hexagonal FeLa4S5 [P6/m, #175] | ML-r²SCAN | ħω_p 1.21 eV